compound	space group	system	functional	E$_{vac}$ − E$_{VBM}$ [eV]
HfBa$_4$N$_4$	P-1	(133)-oriented surface, from the bulk band edges	ML-HSE06 hybrid DFT	1.9
AlAgSe$_2$	P-1	(001)-oriented surface, from the bulk band edges	ML-r2SCAN+rVV10	5.7